Compound	Method	Remark	Result
amorphous Ge15Ga10Sb55Te20	ML-r2SCAN+D3	a learned potential made the glass	predicted band gap (tail states excluded) 1.01 eV
amorphous As38Al8Se44Te10	ML-r2SCAN+D3	a learned potential made the glass	predicted band gap (tail states excluded) 1.53 eV
Sc2O3–Al2O3–SiO2 glass (36.4 mol% Sc2O3, 33.1 mol% Al2O3, 30.5 mol% SiO2)	ML-DFT-r2SCAN	a learned potential made the glass	predicted bandgap with tail states 4.21 eV
Si0.87Mg0.13O1.71N0.11 glass	ML-DFT-HSE06	a learned potential made the glass	predicted bandgap with tail states 5.19 eV
Si23As12Se65 glass (at.%)	ML-r2SCAN+D3	a learned potential made the glass	predicted band gap (tail states excluded) 2.17 eV
amorphous As97Al3 oxide	ML-DFT-HSE06	a learned potential made the glass	predicted bandgap with tail states 4.35 eV
Si26As37S37 glass (at.%)	ML-DFT-HSE06	a learned potential made the glass	predicted band gap (tail states excluded) 2.54 eV
Al2O3–SiO2–Sc2O3 glass (34.6 mol% Al2O3, 52.9 mol% SiO2, 12.5 mol% Sc2O3)	ML-DFT-HSE06	a learned potential made the glass	predicted bandgap with tail states 5.57 eV
amorphous Si77Ta18La5 oxynitride with 22% N	ML-DFT-HSE06	a learned potential made the glass	predicted bandgap with tail states 3.70 eV
amorphous Si87Sc13 oxynitride with 30% N	ML-DFT-HSE06	a learned potential made the glass	predicted bandgap with tail states 4.37 eV
Ge34Sb9S57 glass (at.%)	ML-DFT-HSE06	a learned potential made the glass	predicted band gap (tail states excluded) 2.40 eV
amorphous Ni53Si47 oxynitride with 8% N	ML-DFT-r2SCAN	a learned potential made the glass	predicted bandgap with tail states 2.94 eV
SiO2–Y2O3 glass (98.5 mol% SiO2, 1.5 mol% Y2O3)	ML-DFT-r2SCAN	a learned potential made the glass	predicted bandgap with tail states 5.25 eV
Ge32Si6S62 glass (at.%)	ML-DFT-HSE06	a learned potential made the glass	predicted band gap (tail states excluded) 2.84 eV
SiO2–Al2O3–Y2O3 glass (74.2 mol% SiO2, 15.7 mol% Al2O3, 10.1 mol% Y2O3)	ML-DFT-r2SCAN	a learned potential made the glass	predicted bandgap with tail states 4.67 eV
amorphous Al60Sb23La17 oxide	ML-DFT-HSE06	a learned potential made the glass	predicted bandgap with tail states 4.66 eV
Ga17Se83 glass (at.%)	ML-r2SCAN+D3	a learned potential made the glass	predicted band gap (tail states excluded) 1.31 eV
SiO2–Ta2O5–Al2O3 glass (88.9 mol% SiO2, 7.8 mol% Ta2O5, 3.3 mol% Al2O3)	ML-DFT-r2SCAN	a learned potential made the glass	predicted bandgap with tail states 4.09 eV
Sb29Te65S6 glass (at.%)	ML-DFT-HSE06	a learned potential made the glass	predicted band gap (tail states excluded) 1.19 eV
Si0.95Al0.05O1.29N0.45 glass	ML-DFT-r2SCAN	a learned potential made the glass	predicted bandgap with tail states 3.92 eV
Y0.56Si0.38Al0.06O1.07N0.42 glass	ML-DFT-r2SCAN	a learned potential made the glass	predicted bandgap with tail states 3.43 eV
amorphous As46Sr37Mg14Ti3 oxynitride with 16% N	ML-DFT-r2SCAN	a learned potential made the glass	predicted bandgap with tail states 2.97 eV
Si0.66Al0.23Sr0.11O1.08N0.46 glass	ML-DFT-HSE06	a learned potential made the glass	predicted bandgap with tail states 4.55 eV
Ga7As10Sb20S63 glass (at.%)	ML-DFT-HSE06	a learned potential made the glass	predicted band gap (tail states excluded) 2.31 eV
Ti0.67Si0.28La0.05O1.14N0.56 glass	ML-DFT-r2SCAN	a learned potential made the glass	predicted bandgap with tail states 2.04 eV
Al2O3–Ta2O5–SiO2 glass (34.4 mol% Al2O3, 29.5 mol% Ta2O5, 36.1 mol% SiO2)	ML-DFT-HSE06	a learned potential made the glass	predicted bandgap with tail states 4.92 eV
amorphous Si67Sc33 oxide	ML-DFT-r2SCAN	a learned potential made the glass	predicted bandgap with tail states 4.32 eV
Y2O3–La2O3–Ta2O5 glass (51 mol% Y2O3, 30 mol% La2O3, 19 mol% Ta2O5)	ML-DFT-r2SCAN	a learned potential made the glass	predicted bandgap with tail states 4.00 eV
amorphous Ge30Sb10Se60	ML-r2SCAN+D3	a learned potential made the glass	predicted band gap (tail states excluded) 1.61 eV
SiO2–La2O3–MgO–Y2O3 glass (76.8 mol% SiO2, 9.6 mol% La2O3, 10.2 mol% MgO, 3.4 mol% Y2O3)	ML-DFT-r2SCAN	a learned potential made the glass	predicted bandgap with tail states 4.49 eV
Al23S77 glass (at.%)	ML-r2SCAN+D3	a learned potential made the glass	predicted band gap (tail states excluded) 2.12 eV
amorphous As15Ge17S46Se22	ML-r2SCAN+D3	a learned potential made the glass	predicted band gap (tail states excluded) 2.15 eV